Machine-learning estimates, not calculations

formula, system, method, remark, transition level above valence band (+7/+5) [eV]
monoclinic HfO2, I_O-Sn_Hf associate, estimated DFT-HSE06, shallow levels aren't counted, 0.17